Formula	Space group	Functional	WF [eV]
Hf₂N₂Te(101̄0) surface	P6₃/mmc	ML-r²SCAN+rVV10	4.49